B2 HoMg(100) on top of hexagonal MoS$_2$(0001), coincidence cell 2 by ML-r²SCAN+rVV10 with HSE06 band edges (remark: this method failed a lab check; 4f levels left out) → electron barrier 0.55 eV
Ca3SiO in Imma, I on O's site by ML-r²SCAN with HSE06 band edges (remark: further charges may be stable) → transition level above valence band (+1/0) 0.59 eV
amorphous SiSrLaO$_x$ (Si:Sr:La = 83:15:2) by an ML model of a learned potential → density 2.64 g/cm³
orthorhombic barium sulfate (BaSO$_4$) in Cmcm, No. 63 by ML-hybrid DFT (HSE06) → electronic permittivity 2.50
Fe4Ni15Ge in P4/mmm, (001) surface by ML-RPBE → adsorption energy of C by RPBE 1.76 eV
triclinic Rb$_4$PbO$_4$ in P$\bar{1}$, No. 2 by ML-DFT (r2SCAN) → mean electron effective mass 0.51 m_e
amorphous Si$_{0.189}$C$_{0.811}$:H (26 at.% H, 2.154 g/cc) by ML-r²SCAN+rVV10 (remark: a learned potential made the glass) → Young's modulus 155 GPa
Y in Ag at 450 K by ML-DFT (r2SCAN) → free energy of segregation to grain boundaries -0.45 eV
film of hexagonal MoSe$_2$(0001) on tetragonal CuInSe$_2$(110) by ML-r²SCAN+rVV10 with HSE06 band edges → valence offset (film less substrate) 0.08 eV
(110) orthorhombic ReSi$_5$Ir$_6$Rh$_2$W surface in Imma, No. 74 by ML-DFT (r2SCAN) → work function 4.97 eV
hexagonal CaCd$_4$O$_5$ in P$\bar{6}$m2, No. 187 by ML-DFT (r2SCAN) → hole mass 1.77 m_e
orthorhombic potassium peroxide (K$_2$O$_2$) in Pbam, No. 55 by ML-r²SCAN+rVV10 (remark: without LO-TO splitting) → highest zone-center phonon frequency 810 cm-1
tetragonal Rb$_6$ICl$_5$ in P4/nmm, No. 129 by ML-r²SCAN+rVV10 → hole mass 3.3 m_e
ML MoSe$_2$ supported on V(110) by ML-r²SCAN+rVV10 → unrelaxed work of separation 1.80 J/m²
rhombohedral Tl$_2$NaAu$_3$F$_{12}$ in R$\bar{3}$, No. 148 by ML-DFT (r2SCAN) → mean electron effective mass 6.6 m_e
rhombohedral Mg$_4$PBr$_2$N in R$\bar{3}$m, No. 166 by ML-r²SCAN+rVV10 → formation energy -1.11 eV/atom